We used a machine-learned model to estimate what the named method would give for every value below; these are not calculations or measurements. Some random noise has been added.

The dopant segregation energy (best interface site relative to the semiconductor interior, negative if the interface is preferred) for Se at a site normally held by Si at the buried interface of Ag-covered Si(110) (remark: an idealized interface), according to ML-r2SCAN, is -2.59 eV.
For the YB2 (relaxed from COD 1510853)/Si(001) heterointerface hosting the Ru interstitial (remark: an idealized interface), the ML-r2SCAN interfacial segregation energy (energy at the preferred interface site, taking the semiconductor interior as zero) is about -2.5 eV.
We consider the S_i defect held at the CV complex in germanium (remark: all defects neutral), for which the ML-HSE06 interstitial-to-cluster binding energy is 4.06 eV.
Note that the ML-r2SCAN+rVV10 relaxed work of separation for Ba(110) on TiN(110) (rock salt structure) with a sheet density of 1.1e15 C atoms per cm² trapped beneath the film (remark: this method has passed no lab check, and failed one on pairs that react) is 1.8 J/m2.
The value we adopt for the ML-r2SCAN interfacial work of separation of Au(111) in contact with Sc2O3(110) (bixbyite structure) across an interface containing a sheet density of 1.3e15 Cl atoms per cm² (remark: not checked against measurements) is 0.5 J/m².
Based on ML-r2SCAN, the relaxed film-substrate work of separation for an interface holding S impurities at 6.1e14 cm⁻² between Rh(111) and IrO2(101) (rutile structure) (remark: not checked against measurements) is estimated at about 0.6 J/m2.
For Mg substituting for Sn next to one Sc atom in place of a host Sn atom in SnO (P4/nmm), the pair binding strength (energy by which the neutral pair lies below its separate neutral constituents) expected from ML-HSE06 is about 0.1 eV.
For the Mo(110)/tetragonal zirconia-type HfO2(001) stack with an amount of O equivalent to 0.44 ML between the layers (remark: this method failed a lab check: a work of adhesion's change between two substrates), we find the ML-r2SCAN+rVV10 relaxed separation energy per unit area to be 2.3 J/m2.
With exchange and correlation described by ML-r2SCAN, the best-site segregation energy (interface minus semiconductor interior) for Sb occupying one Ge site at the interface of Ge(110) with an overlayer of Fe (remark: an idealized interface) is about -0.8 eV.
Evaluating the relaxed adhesion energy (work per area to split the interface, minimized over which surface keeps the impurity) for rock salt-type TaN(001) coated with Ni(001), with an amount of P equivalent to 0.62 ML at the boundary (remark: not checked against measurements) with ML-r2SCAN gives 1.7 J/m2.
Estimated work of separation for the Pd(111)/C-ended WC(0001) (tungsten carbide structure) junction incorporating 11.4 atoms of S per square nanometre (remark: not checked against measurements) (ML-r2SCAN): 1.00 J/m².
For a system consisting of the W interstitial where Sc5Si3 (Mn5Si3 type) meets SiGe(001) (remark: an idealized interface), the ML-r2SCAN dopant segregation energy is -1.9 eV.
With the ML-HSE06 functional, the neutral-state binding energy for a complex of substitutional Sb on the S site and interstitial Au at nearest-neighbour separation in WS2 (P63/mmc) works out to 0.6 eV.
